Sn$_{20}$Mg$_{14}$Zn$_{6}$O$_{60}$ glass by ML-r²SCAN (remark: a learned potential made the glass) → ε$_{s}$ 13.4
Si$_{35.4}$La$_{1.9}$O$_{40.8}$N$_{21.9}$ glass by ML-r²SCAN (remark: a learned potential made the glass) → ε$_{s}$ 6.41
SiCN:H glass (44 at.% Si, 16 at.% C, 35 at.% N and 5 at.% H, 2.424 g/cm3) by ML-r²SCAN (remark: a learned potential made the glass) → ε$_{s}$ 8.4
Sc$_{10.5}$Zr$_{8.4}$Hf$_{8.1}$Si$_{8.1}$O$_{64.9}$ glass by ML-r²SCAN (remark: a learned potential made the glass) → ε$_{s}$ 15.7
Hf$_{26.4}$Al$_{8.2}$Sc$_{2.6}$O$_{50.2}$N$_{12.6}$ glass by ML-r²SCAN (remark: a learned potential made the glass) → ε$_{s}$ 19.1
Si$_{21.8}$Al$_{11.3}$Zr$_{4.5}$O$_{48}$N$_{14.4}$ glass by ML-r²SCAN (remark: a learned potential made the glass) → ε$_{s}$ 7.7
Hf$_{14}$Si$_{10.4}$Mg$_{7.9}$Ti$_{3.6}$O$_{64}$ glass by ML-r²SCAN (remark: a learned potential made the glass) → ε$_{s}$ 12.3
Si$_{30.2}$B$_{10.1}$O$_{28.1}$N$_{31.6}$ glass by ML-r²SCAN (remark: a learned potential made the glass) → ε$_{s}$ 5.70
amorphous Al56Ga36In8 oxide by ML-r²SCAN (remark: a learned potential made the glass) → ε$_{s}$ 10.1
amorphous Si60B40 at 2.450 g/cm³ by ML-r²SCAN (remark: a learned potential made the glass) → ε$_{s}$ 21.1
Si$_{37.5}$Y$_{2.4}$O$_{22.8}$N$_{37.2}$ glass by ML-r²SCAN (remark: a learned potential made the glass) → ε$_{s}$ 7.7
Ta$_{19.2}$Al$_{8.2}$Ti$_{4.1}$O$_{68.5}$ glass by ML-r²SCAN (remark: a learned potential made the glass) → ε$_{s}$ 15.7